Q: What does an ML model of a dielectric-dependent hybrid with spin–orbit coupling give for the Sr$_{0.5}$Ca$_{0.5}$TiO$_{3}$/KTaO$_{3}$ heterojunction on Sr$_{0.5}$Ca$_{0.5}$TiO$_{3}$(001) (remark: this method failed a lab check)?
A: The E$_{v}$(Sr$_{0.5}$Ca$_{0.5}$TiO$_{3}$) - E$_{v}$(KTaO$_{3}$) is 0.44 eV.

Task: estimate the ML model of a dielectric-dependent hybrid with spin–orbit coupling result for the BiYO$_{3}$/AgNbO$_{3}$ heterojunction on SrTiO$_{3}$(001) (remark: this method failed a lab check).
Answer: E$_{v}$(BiYO$_{3}$) - E$_{v}$(AgNbO$_{3}$) 0.32 eV

Q: What does an ML model of a dielectric-dependent hybrid with spin–orbit coupling give for CaSn0.25Ti0.75O3/PbHf0.5Ti0.5O3 on PbHf0.25Ti0.75O3(001) (remark: this method failed a lab check)?
A: The E$_{v}$(CaSn$_{0.25}$Ti$_{0.75}$O$_{3}$) - E$_{v}$(PbHf$_{0.5}$Ti$_{0.5}$O$_{3}$) is -1.22 eV.

Task: estimate the ML model of a dielectric-dependent hybrid with spin–orbit coupling result for the LaLu$_{0.75}$Y$_{0.25}$O$_{3}$/PbHf$_{0.25}$Ti$_{0.75}$O$_{3}$ heterojunction on BaSnO$_{3}$(001) (remark: this method failed a lab check).
Answer: E$_{v}$(LaLu$_{0.75}$Y$_{0.25}$O$_{3}$) - E$_{v}$(PbHf$_{0.25}$Ti$_{0.75}$O$_{3}$) -0.58 eV

Q: What does an ML model of a dielectric-dependent hybrid with spin–orbit coupling give for the KNbO$_{3}$/CaHf$_{0.75}$Ge$_{0.25}$O$_{3}$ heterojunction on LaScO$_{3}$(001) (remark: this method failed a lab check)?
A: The E$_{v}$(KNbO$_{3}$) - E$_{v}$(CaHf$_{0.75}$Ge$_{0.25}$O$_{3}$) is 0.54 eV.

Task: estimate the ML model of a dielectric-dependent hybrid with spin–orbit coupling result for PbSnO3/KTaO3 on BaSnO3(001) (remark: this method failed a lab check).
Answer: E$_{v}$(PbSnO$_{3}$) - E$_{v}$(KTaO$_{3}$) 0.34 eV

Q: What does an ML model of a dielectric-dependent hybrid with spin–orbit coupling give for the CaSnO$_{3}$/LaScO$_{3}$ heterojunction on YLuO$_{3}$(001) (remark: this method failed a lab check)?
A: The E$_{v}$(CaSnO$_{3}$) - E$_{v}$(LaScO$_{3}$) is -0.76 eV.

Task: estimate the ML model of a dielectric-dependent hybrid with spin–orbit coupling result for Ba0.5Sr0.5TiO3/LaGa0.5In0.5O3 on NdGaO3(001) (remark: this method failed a lab check).
Answer: E$_{v}$(Ba$_{0.5}$Sr$_{0.5}$TiO$_{3}$) - E$_{v}$(LaGa$_{0.5}$In$_{0.5}$O$_{3}$) 0.33 eV

Q: What does an ML model of a dielectric-dependent hybrid with spin–orbit coupling give for the AgNbO$_{3}$/CaZr$_{0.5}$Ge$_{0.5}$O$_{3}$ heterojunction on NdGaO$_{3}$(001) (remark: this method failed a lab check)?
A: The E$_{v}$(AgNbO$_{3}$) - E$_{v}$(CaZr$_{0.5}$Ge$_{0.5}$O$_{3}$) is 1.53 eV.

Q: What does an ML model of a dielectric-dependent hybrid with spin–orbit coupling give for the β-(Al$_{0.75}$Ga$_{0.25}$)$_{2}$O$_{3}$/β-Al$_{1.25}$In$_{0.5}$Ga$_{0.25}$O$_{3}$ heterojunction on β-Al$_{1.25}$Ga$_{0.75}$O$_{3}$($\bar{2}$01) (remark: this method failed a lab check)?
A: The E$_{v}$(β-Al$_{1.5}$Ga$_{0.5}$O$_{3}$) - E$_{v}$(β-Al$_{1.25}$In$_{0.5}$Ga$_{0.25}$O$_{3}$) is -0.60 eV.

Q: What does an ML model of a dielectric-dependent hybrid with spin–orbit coupling give for the NaTaO$_{3}$/CaSnO$_{3}$ heterojunction on SrTiO$_{3}$(001) (remark: this method failed a lab check)?
A: The E$_{v}$(NaTaO$_{3}$) - E$_{v}$(CaSnO$_{3}$) is 0.42 eV.

Task: estimate the ML model of a dielectric-dependent hybrid with spin–orbit coupling result for the PbHfO$_{3}$/NaNbO$_{3}$ heterojunction on Ba$_{0.5}$Sr$_{0.5}$Sn$_{0.25}$Ge$_{0.75}$O$_{3}$(001) (remark: this method failed a lab check).
Answer: E$_{v}$(PbHfO$_{3}$) - E$_{v}$(NaNbO$_{3}$) 0.96 eV

Task: estimate the ML model of a dielectric-dependent hybrid with spin–orbit coupling result for the β-Al$_{0.25}$In$_{0.25}$Ga$_{1.5}$O$_{3}$/β-(Al$_{0.25}$Ga$_{0.75}$)$_{2}$O$_{3}$ heterojunction on β-AlGaO$_{3}$($\bar{2}$01) (remark: this method failed a lab check).
Answer: E$_{v}$(β-Al$_{0.25}$In$_{0.25}$Ga$_{1.5}$O$_{3}$) - E$_{v}$(β-Al$_{0.5}$Ga$_{1.5}$O$_{3}$) 0.22 eV

Q: What does an ML model of a dielectric-dependent hybrid with spin–orbit coupling give for the YSc$_{0.75}$In$_{0.25}$O$_{3}$/Ba$_{0.5}$Pb$_{0.5}$Zr$_{0.75}$Ge$_{0.25}$O$_{3}$ heterojunction on NdGaO$_{3}$(001) (remark: this method failed a lab check)?
A: The E$_{v}$(YSc$_{0.75}$In$_{0.25}$O$_{3}$) - E$_{v}$(Ba$_{0.5}$Pb$_{0.5}$Zr$_{0.75}$Ge$_{0.25}$O$_{3}$) is -0.68 eV.

Task: estimate the ML model of a dielectric-dependent hybrid with spin–orbit coupling result for the NaSbO$_{3}$/LaScO$_{3}$ heterojunction on PbHf$_{0.25}$Sn$_{0.75}$O$_{3}$(001) (remark: this method failed a lab check).
Answer: E$_{v}$(NaSbO$_{3}$) - E$_{v}$(LaScO$_{3}$) -0.39 eV

Task: estimate the ML model of a dielectric-dependent hybrid with spin–orbit coupling result for the β-(Al$_{0.25}$Ga$_{0.75}$)$_{2}$O$_{3}$/β-Al$_{1.25}$In$_{0.25}$Ga$_{0.5}$O$_{3}$ heterojunction on β-Al$_{0.75}$Ga$_{1.25}$O$_{3}$($\bar{2}$01) (remark: this method failed a lab check).
Answer: E$_{v}$(β-Al$_{0.5}$Ga$_{1.5}$O$_{3}$) - E$_{v}$(β-Al$_{1.25}$In$_{0.25}$Ga$_{0.5}$O$_{3}$) 0.03 eV

Q: What does an ML model of a dielectric-dependent hybrid with spin–orbit coupling give for the AgNbO$_{3}$/KNbO$_{3}$ heterojunction on BaTiO$_{3}$(001) (remark: this method failed a lab check)?
A: The E$_{v}$(AgNbO$_{3}$) - E$_{v}$(KNbO$_{3}$) is 0.65 eV.

Q: What does an ML model of a dielectric-dependent hybrid with spin–orbit coupling give for the LaScO$_{3}$/PbSnO$_{3}$ heterojunction on Ca$_{0.5}$Pb$_{0.5}$Zr$_{0.5}$Ge$_{0.5}$O$_{3}$(001) (remark: this method failed a lab check)?
A: The E$_{v}$(LaScO$_{3}$) - E$_{v}$(PbSnO$_{3}$) is -0.51 eV.

Task: estimate the ML model of a dielectric-dependent hybrid with spin–orbit coupling result for KNbO3/LaLu0.75Y0.25O3 on SrTiO3(001) (remark: this method failed a lab check).
Answer: E$_{v}$(KNbO$_{3}$) - E$_{v}$(LaLu$_{0.75}$Y$_{0.25}$O$_{3}$) -0.53 eV

Q: What does an ML model of a dielectric-dependent hybrid with spin–orbit coupling give for KTaO3/KTa0.5Sb0.5O3 on KTaO3(001) (remark: this method failed a lab check)?
A: The E$_{v}$(KTaO$_{3}$) - E$_{v}$(KTa$_{0.5}$Sb$_{0.5}$O$_{3}$) is 0.30 eV.

Q: What does an ML model of a dielectric-dependent hybrid with spin–orbit coupling give for Sr0.5Ca0.5Zr0.5Ti0.5O3/SrSn0.25Ti0.75O3 on SrSnO3(001) (remark: this method failed a lab check)?
A: The E$_{v}$(Sr$_{0.5}$Ca$_{0.5}$Zr$_{0.5}$Ti$_{0.5}$O$_{3}$) - E$_{v}$(SrSn$_{0.25}$Ti$_{0.75}$O$_{3}$) is -0.31 eV.

Q: What does an ML model of a dielectric-dependent hybrid with spin–orbit coupling give for the SrZr$_{0.25}$Ti$_{0.75}$O$_{3}$/AgNbO$_{3}$ heterojunction on SrTiO$_{3}$(001) (remark: this method failed a lab check)?
A: The E$_{v}$(SrZr$_{0.25}$Ti$_{0.75}$O$_{3}$) - E$_{v}$(AgNbO$_{3}$) is -0.90 eV.

Q: What does an ML model of a dielectric-dependent hybrid with spin–orbit coupling give for Ca0.5Pb0.5Sn0.75Ti0.25O3/SrHfO3 on KTa0.75Nb0.25O3(001) (remark: this method failed a lab check)?
A: The E$_{v}$(Ca$_{0.5}$Pb$_{0.5}$Sn$_{0.75}$Ti$_{0.25}$O$_{3}$) - E$_{v}$(SrHfO$_{3}$) is 1.35 eV.

Task: estimate the ML model of a dielectric-dependent hybrid with spin–orbit coupling result for the Na$_{0.5}$Ag$_{0.5}$NbO$_{3}$/SrHfO$_{3}$ heterojunction on SrTiO$_{3}$(001) (remark: this method failed a lab check).
Answer: E$_{v}$(Na$_{0.5}$Ag$_{0.5}$NbO$_{3}$) - E$_{v}$(SrHfO$_{3}$) 1.14 eV